Properties predicted by machine learning.

We ran ML-r2SCAN meta-GGA on rhombohedral TaIn2Te4 [No. 166] and found that its rigidity modulus is 9.8 GPa. When cubic RhAs4 [No. 230] is calculated with ML-r²SCAN+rVV10, the rigidity modulus is 61 GPa. We ran ML-r2SCAN meta-GGA on ScPtZn11 [R3c] and found that its rigidity modulus is 51 GPa. We ran ML-r²SCAN+rVV10 on N10H17 [P-1] and found that its rigidity modulus is 8.7 GPa. When hexagonal LaSbO3 [No. 183] is calculated with ML-r2SCAN meta-GGA, the rigidity modulus is 21.6 GPa. We ran ML-r²SCAN+rVV10 on triclinic K4Pd2GeSi9S24 [No. 2] and found that its rigidity modulus is 8.6 GPa. We ran ML-r2SCAN meta-GGA on orthorhombic CuIrZn [No. 74] and found that its rigidity modulus is 77 GPa. When monoclinic HgTa4O11 [No. 15] is calculated with ML-r2SCAN meta-GGA, the rigidity modulus is 60 GPa. When orthorhombic CaLa2Cu4Ge4 [No. 71] is calculated with ML-r2SCAN meta-GGA, the rigidity modulus is 51 GPa. When rhombohedral PtSeS [No. 166] is calculated with ML-r²SCAN+rVV10, the rigidity modulus is 27.6 GPa. We ran ML-r2SCAN meta-GGA on orthorhombic TaWIr6 [No. 64] and found that its rigidity modulus is 211 GPa. We ran ML-r²SCAN+U on Y2CoCrO6 [P21/c] and found that its rigidity modulus is 105 GPa. We ran ML-r²SCAN+rVV10 on monoclinic Ba2SnTe2S2 [No. 11] and found that its rigidity modulus is 15.4 GPa. We ran ML-r2SCAN meta-GGA on orthorhombic VFe14Ir [No. 65] and found that its rigidity modulus is 80 GPa. We ran ML-r²SCAN+U on MnCoF5 [P21/c] and found that its rigidity modulus is 30.1 GPa. When tetragonal La6NbCd3Ir3O21 [No. 107] is calculated with ML-r2SCAN meta-GGA, the rigidity modulus is 59 GPa.